Calculated results with some random noise added

m-hafnium oxide, O vacancy adjacent to Zr substituting for Hf (V_O–Zr_Hf)
functional: approximate DFT-HSE06
pair binding energy (energy cost of separating the pair) for neutral pair from neutral constituents: 0.17 eV

ordered ferroelectric Hf0.5Zr0.5O2, migration of the Ti interstitial, q = +2, unpaired electrons: 2
functional: approximate DFT-HSE06
remark: r2SCAN's barrier changed by +0.37 eV from the smaller supercell to the larger, so it may not be converged in the cell's size; If the spin changes on the way, to 0 unpaired electrons, the barrier in r2SCAN could be as low as 2.49 eV; If the spin changes on the way, to 0 unpaired electrons, the barrier in HSE06 could be as low as 2.69 eV
[1 0 0] migration barrier: 2.87 eV

4H-silicon carbide, Cl substituting for C adjacent to B substituting for C (Cl_C–B_C)
functional: approximate DFT-HSE06
(0/-) acceptor level above the valence band: 3.17 eV

diamond cubic silicon [Fd-3m, no. 227], Cl interstitial defect adjacent to substitutional Ge (Cl_i–Ge_Si)
functional: approximate DFT-HSE06
pair binding energy (energy cost of separating the pair) for E_F at the CBM: 0.16 eV

beta-Ga2O3 [C2/m], C on O's site next to Mg on Ga's site
functional: approximate DFT-HSE06
remark: the host may rearrange around C_O–Mg_Ga(+1)
(+/0) donor level below the conduction band: 1.52 eV

wurtzite beryllium oxide [P6_3mc, no. 186], Be vacancy adjacent to F substituting for O (V_Be–F_O)
functional: approximate DFT-HSE06
(-/3-) transition level above the valence band: 8.82 eV

beta-silicon nitride, Mg substituting for Si adjacent to Mg substituting for Si (Mg_Si–Mg_Si)
functional: approximate DFT-HSE06
remark: the host may rearrange around Mg_Si–Mg_Si(0); the host may rearrange around Mg_Si–Mg_Si(-1)
(0/-) acceptor level above the valence band: 0.85 eV

hexagonal gallium nitride, Ga vacancy adjacent to Zn substituting for Ga (V_Ga–Zn_Ga)
functional: approximate DFT-HSE06
remark: Zn_Ga–v_Ga(+1) can rearrange into a lower defect; the host may rearrange around Zn_Ga–v_Ga(+1); Zn_Ga–v_Ga(0) can rearrange into a lower defect; the host may rearrange around Zn_Ga–v_Ga(0); Zn_Ga–v_Ga can rearrange into a lower defect
(+/0) donor level above the valence band: 1.41 eV

monoclinic zirconia, V_Zr-mediated In_Zr diffusion, q = -5
functional: approximate DFT-r2SCAN
remark: The guest and the vacancy have formal charges of one sign, so they may repel, and be kept together only by the definition
[0 0 1] migration barrier: 1.86 eV

wurtzite AlN [P63mc], B on Al's site next to interstitial N
functional: approximate DFT-HSE06
remark: the host may rearrange around B_Al–N_i(-3); B_Al–N_i(-3) may not be converged
(-/3-) transition level above the valence band: 5.52 eV

Al2O3 [R-3c], Ca migration by the vacancy mechanism, corundum, on Al's site, paired with a vacancy of Al, charge -4
functional: approximate DFT-r2SCAN
remark: 2 of the search's elastic bands or relaxations gave no result, which could hide a lower path; The guest and the vacancy have formal charges of one sign, so they may repel, and be kept together only by the definition
migration energy in the (0 0 1) plane: 3.05 eV

α-quartz silica, Ge substituting for Si adjacent to C substituting for O (Ge_Si–C_O)
functional: approximate DFT-HSE06
remark: C_O–Ge_Si can rearrange into a lower defect
(0/-) acceptor level above the valence band: 4.87 eV

molybdenite (molybdenum disulfide) [P6_3/mmc, no. 194], Se substituting for S adjacent to C substituting for S (Se_S–C_S)
functional: approximate DFT-HSE06
pair binding energy (energy cost of separating the pair) for neutral pair from neutral constituents: 0.41 eV

CuAu-type In0.5Ga0.5As, Sn substituting for In adjacent to C substituting for As (Sn_In–C_As), alloy in an ordered configuration
functional: approximate DFT-HSE06
pair binding energy (energy cost of separating the pair) for neutral pair from neutral constituents: 1.2 eV

B4 zinc oxide, Li substituting for Zn adjacent to Ag substituting for Zn (Li_Zn–Ag_Zn)
functional: approximate DFT-HSE06
remark: a level of Li_Zn(0) may be missing; Li_Zn probably holds its hole too weakly here
pair binding energy (energy cost of separating the pair) for neutral pair from neutral constituents: 0.28 eV

InGaZnO4 [P2/m], Ga on Zn's site next to a vacancy of Zn, an ordered alloy
functional: approximate DFT-HSE06
pair binding energy (energy cost of separating the pair) for (Ga_Zn–V_Zn)[-] from Ga_Zn[+] + V_Zn[2-]: 0.58 eV